Learned estimates of DFT results for possibly hypothetical materials.

We ran ML-r2SCAN with HSE06 band edges on the Pt₃Si/H-terminated diamond(111) interface (remark: this method failed a lab check) and found that its electron barrier is 4.80 eV.